Estimated by a model fitted to DFT

At the ML-estimated r²SCAN+rVV10 level, NiB(010) deposited on TiO(20-1) shows a W_sep of 3.25 J/m^2.

According to ML-estimated r²SCAN+rVV10, Cu3PSe4(010) deposited on ZnCl2(100) has a W_sep of 0.62 J/m^2.

At the ML-estimated r²SCAN+rVV10 level, Ba2Nb5O9(001) deposited on Na(111) shows a W_sep of 1.33 J/m^2.

At the ML-estimated r²SCAN+rVV10 level, a Zr(0001) coating on Pb-terminated PbTiO3(100) (remark: this method failed a lab check: a work of adhesion's change between two substrates) shows a W_sep of 1.93 J/m^2.

According to ML-estimated r²SCAN+rVV10, SnO(001) deposited on MgO2H2(0001) has a W_sep of 0.21 J/m^2.

According to ML-estimated r²SCAN+rVV10, Pb(110) deposited on W5Si3(110) has a W_sep of 2.09 J/m^2.

According to ML-estimated r²SCAN+rVV10, ZrGeTe4(010) deposited on SnS(100) has a W_sep of 0.22 J/m^2.

At the ML-estimated r²SCAN+rVV10 level, P63/mmc Pt2Si3(0001) on P63/mmc MoTe2(0001) (remark: this method failed a lab check: work of separation) shows a W_sep of 0.68 J/m^2.